Machine-learning estimates, not calculations

When titanium digermanide (111) [Fddd]/cobalt monogermanide (100) [C2/m] is calculated with estimated r²SCAN+rVV10, the work of interfacial separation is 2.69 J/m2.